Surrogate-model predictions (not first-principles results):

At the ML-r²SCAN level, CoGeB metallic glass (atomic ratio Co:Ge:B = 77:12:11) (remark: a learned potential made the glass; the modulus is about 15% above a fully relaxed glass's) shows a Young's modulus of 149 GPa.
At the ML-r²SCAN+rVV10 level, the interchange of one Cu atom and one Te atom in rhombohedral Cu$_4$Te$_3$ (R$\bar{3}$m, No. 166) (charge: 0) shows an energy to exchange two nearby atoms of 2.08 eV.